ML estimates (not calculations)

According to ML-HSE06 with spin–orbit coupling, Al0.5Ga0.5N/In0.0625Ga0.9375N on GaN(0001) (remark: this method failed a lab check) has a valence band offset Ev(Al0.5Ga0.5N) − Ev(In0.0625Ga0.9375N) of -0.40 eV.
At the ML-HSE06 with spin–orbit coupling level, Si0.28125Ge0.71875/Si0.9375Ge0.0625 on Si0.75Ge0.25(001) (remark: this method failed a lab check) shows a valence band offset Ev(Si0.28125Ge0.71875) − Ev(Si0.9375Ge0.0625) of 0.60 eV.
According to ML-HSE06 with spin–orbit coupling, an InAlAs (In content 93.75%)/In0.125Al0.5625Ga0.3125Sb heterostructure, (110) orientation, at the in-plane lattice constant of GaSb (remark: this method failed a lab check) has a valence band offset Ev(In0.9375Al0.0625As) − Ev(In0.125Al0.5625Ga0.3125Sb) of -0.49 eV.
According to ML-HSE06 with spin–orbit coupling, a Cd0.75Zn0.25Se0.6875Te0.3125/In0.25Al0.75As0.25Sb0.75 heterostructure, (110) orientation, at the in-plane lattice constant of GaSb (remark: this method failed a lab check) has a valence band offset Ev(Cd0.75Zn0.25Se0.6875Te0.3125) − Ev(In0.25Al0.75As0.25Sb0.75) of -0.80 eV.
At the ML-HSE06 with spin–orbit coupling level, a MgZnO (Mg content 12.5%)/AlGaN (Al content 18.75%) heterostructure, (0001) orientation, at the in-plane lattice constant of AlN (remark: this method failed a lab check) shows a valence band offset Ev(Mg0.125Zn0.875O) − Ev(Al0.1875Ga0.8125N) of 0.16 eV.
At the ML-HSE06 with spin–orbit coupling level, Hg0.625Mg0.375Te/CdTe on CdSe(110) (remark: this method failed a lab check) shows a valence band offset Ev(Hg0.625Mg0.375Te) − Ev(CdTe) of 0.09 eV.
At the ML-HSE06 with spin–orbit coupling level, a Si/Si0.71875Ge0.1875Sn0.09375 heterostructure, (110) orientation, at the in-plane lattice constant of Ge (remark: this method failed a lab check) shows a valence band offset Ev(Si) − Ev(Si0.71875Ge0.1875Sn0.09375) of -0.20 eV.
According to ML-HSE06 with spin–orbit coupling, an InGaAs (In content 25%)/InAlP (In content 62.5%) heterostructure, (001) orientation, at the in-plane lattice constant of GaAs (remark: this method failed a lab check) has a valence band offset Ev(In0.25Ga0.75As) − Ev(In0.625Al0.375P) of 0.72 eV.